Estimated by a model fitted to DFT

crystal & functional & W$_{sep}$ [J m-2] \\
\hline
orthorhombic Ta$_5$B$_6$(010)/tetragonal Ti$_5$Te$_4$(110) interface & surrogate r2SCAN+rVV10 & 1.93 \\
monoclinic ZrTe$_3$(10$\bar{1}$)/tetragonal TaP(001) interface & surrogate r2SCAN+rVV10 & 2.66 \\